TiNaCsF<sub>6</sub> (Pc, no. 7) was studied in ML-HSE06, where its estimated band gap equals 7.0 eV.

Within ML-HSE06, ZrTmYFr<sub>2</sub>Se<sub>6</sub> (Cm, no. 8) (remark: 4f levels left out) is found to have an estimated band gap of 2.0 eV.

SrTlBF<sub>6</sub> (P312, no. 149) was studied in ML-HSE06, where its estimated band gap equals 6.5 eV.

ZrUAsS4Br2Cl3 (P-1) was studied in ML-HSE06, where its estimated band gap equals 2.6 eV.

Pa<sub>2</sub>CrAlO<sub>8</sub> (Cmmm, no. 65) was studied in ML-HSE06, where its estimated band gap equals 3.8 eV.

Within ML-HSE06, Mo<sub>4</sub>LaKO<sub>12</sub> (P4/mmm, no. 123) is found to have an estimated band gap of 0.0 eV.

K<sub>4</sub>Cs<sub>2</sub>Ge<sub>3</sub>Te<sub>12</sub> (Cmce, no. 64) was studied in ML-HSE06, where its estimated band gap equals 1.4 eV.

Ba4Mg4PAs3F4 (P4mm) was studied in ML-HSE06, where its estimated band gap equals 2.1 eV.